* TiNbSn2 (space group R-3m), (0001) surface: ML-r2SCAN vacuum work function 4.8 eV
* AlₓGa₁₋ₓAs (x = 0.6875)/Si₁₋ₓGeₓ (x = 0.03125) heterojunction (substrate: In₀.₂₅Ga₀.₇₅As(110)): ML-HSE06 + spin-orbit coupling (remark: this method failed a lab check) barrier height for holes going from the first layer to the second layer -0.3 eV
* orthorhombic Sr₂Ge (space group #62), nickel substitutional on strontium: ML-r2SCAN with HSE06 band edges (remark: further charges may be stable) acceptor ionization energy (0/-) 0.3 eV
* triclinic LaSeO₃F (space group #2): ML-HSE06 optical permittivity ε_opt 3.0
* glassy Ge₂₉Se₄₂S₂₉ (at.%): ML-r2SCAN+D3 (remark: a learned potential made the glass) estimated electronic gap not counting tail states 2.0 eV
* monoclinic V₆CdSr₉Rb₂O₂₆ (space group #6): ML-r2SCAN+U bulk modulus B 72 GPa
* monoclinic Al₂BiSb₃ (space group #9), bismuth-on-aluminum antisite, at the allowed chemical potentials that minimize its formation energy: ML-r2SCAN+rVV10 with HSE06 band edges (remark: further charges may be stable) defect formation energy E^f for a mid-gap Fermi level 1.1 eV
* orthorhombic Cr₃Ta₂Ge (space group #58), (102) facet: ML-r2SCAN specific surface energy 3.0 J/m2
* amorphous Si79Cu21 oxide: ML-r2SCAN+rVV10 (remark: a learned potential made the glass) mass per unit volume 2.6 g/cc
* nickel disilicide (111)/1L α-In₂Se₃ (octahedral indium down) junction: ML-r2SCAN+rVV10 with HSE06 band edges (remark: this method failed a lab check) φBn -0.4 eV
* monoclinic O₄H₁₄I₄N₂Sn (space group #14): ML-HSE06 estimated band gap 2.7 eV
* tetragonal La₆Si₃N₂ (space group #139): ML-r2SCAN ΔEf -1.0 eV per atom
* PrP3O9·5H2O (space group P-1): ML-r2SCAN+rVV10 effective mass (holes) 18 mₑ
* triclinic RuGa₅O₄ (space group #2): ML-r2SCAN ΔEf -1.4 eV per atom
* NbRh₃/zinc sulfide (001) contact: ML-r2SCAN with HSE06 band edges (remark: this method failed a lab check) φBn 1.1 eV
* tetragonal Ca₁₁KSb₆ (space group #129): ML-HSE06 estimated band gap 0.0 eV